Properties predicted by machine learning

Ti4CuO2 (R-3m, rhombohedral) by ML-DFT-r2SCAN → ε2^inter(0.75 eV) 45.7